compound, symmetry, functional, C12 [GPa]
Ag5CuSbO6, P-31c, ML-r2SCAN meta-GGA, 96
La5Sc2CuS11, Pm, ML-r2SCAN meta-GGA, 50